Estimated by a model fitted to DFT

* Pm-3n Nb3Sn(110) on Cmcm ZrSi2(001): ML-r²SCAN+rVV10 W_sep 4.25 J/m²
* Yb(100)/ZrS3(001) interface: ML-r²SCAN+rVV10 (remark: this method failed a lab check: work of separation) W_sep 1.88 J/m²
* LaZn5(0001)/SrTe(100) interface: ML-r²SCAN+rVV10 (remark: this method failed a lab check: work of separation) W_sep 0.86 J/m²
* SrMg2As2(0001)/Li2Te(111) interface: ML-r²SCAN+rVV10 W_sep 1.03 J/m²
* NdGa2(0001)/InSe(0001) (P-6m2) interface: ML-r²SCAN+rVV10 (remark: this method failed a lab check: work of separation) W_sep 2.05 J/m²
* MgCu2(100)/TiSi(110) interface: ML-r²SCAN+rVV10 W_sep 2.55 J/m²
* Cmcm Ca3VN3(001) on P3121 BeF2(10-11): ML-r²SCAN+rVV10 W_sep 1.34 J/m²
* Pm-3n Nb3Pt(100) on P-3m1 BaMg2P2(0001): ML-r²SCAN+rVV10 (remark: this method failed a lab check: work of separation) W_sep 2.31 J/m²